These calculated values have been blurred a little, so none is exact

With approximate HSE06, we obtain for the P_N-H_i complex in wurtzite gallium nitride in P6_3mc, hexagonal a pair binding energy (P_N⁰ + H_i⁺ → (P_N-H_i)⁺, positive means attraction) of 0.49 eV.